Machine-learning estimates, not calculations

With estimated HSE, we obtain for W on Hf's site next to Y on Hf's site in HfO2 (Pca21) an E_bind (energy released on pairing) for Fermi level at the host's own trapped hole's level of 0.05 eV.